Surrogate-model predictions

Task: estimate the surrogate HSE06 result for Cd on Zr's site next to a vacancy of Zr in HfZrO4 (Pc) (an ordered alloy).
Answer: equilibrium binding energy at the conduction band's bottom -0.89 eV